Machine-learning estimates, not calculations

| compound | functional | remark | ideal work of separation (W_sep) [J/m²] |
|---|---|---|---|
| PdHg(111)/Ag2ZnSiS4(010) junction | ML-predicted r²SCAN+rVV10 | this method failed a lab check: work of separation | 1.1 |
| Nb5N6(10-12)/NiGe(001) junction | ML-predicted r²SCAN+rVV10 | - | 2 |
| hexagonal La(0001)/AgAlS2(110) junction | ML-predicted r²SCAN+rVV10 | this method failed a lab check: work of separation | 1.82 |
| Ho(10-11)/VP(10-10) junction | ML-predicted r²SCAN+rVV10 | - | 3.32 |